Estimated by a model fitted to DFT

We ran surrogate hybrid DFT (HSE06) on gallium on the nitrogen site complexed with gallium-site strontium in GaN and found that its pairing energy ((Ga$_\text{N}$–Sr$_\text{Ga}$) (q = -2) formed from Ga$_\text{N}$ (q = -1) + Sr$_\text{Ga}$ (q = -1), positive if bound) is -0.28 eV.